| formula | functional | interfacial energy γ [J/m²] |
|---|---|---|
| nickel/F-terminated diamond(111) | ML-DFT-r2SCAN | -3.21 |
| WIr/Ga₂AsP(110) | ML-DFT-r2SCAN | 1.15 |
| cobalt arsenide/gallium nitride (0001̄) | ML-DFT-r2SCAN | 1.64 |
| niobium-tin/aluminum nitride (0001) | ML-DFT-r2SCAN | 2.16 |